Learned estimates of DFT results for possibly hypothetical materials (not first-principles results).

[ML-r²SCAN+rVV10] LiHCO3 (space group P-1, No. 2): density = 2.00 g/cm³
[ML-DFT (r2SCAN)] CuRh2Cr (space group P4/mmm, No. 123): elastic constant (C33) = 260 GPa
[ML-r²SCAN shifted to the HSE06 gap] ReCoNa4F12 (space group Cm, No. 8): refractive index at 589 nm = 1.53
[ML-DFT (r2SCAN)] AlRh3Ti2 (space group P-3m1, No. 164): interband ε2 (1 eV) = 26.5